Machine-learning estimates, not calculations

formula	case	method	remark	+3/+2 thermodynamic level below the CBM [eV]
cubic BN	nearest-neighbour pair of the Mo_B substitutional defect and an extra Mn atom between lattice sites	estimated HSE06	shallow levels aren't counted	4.53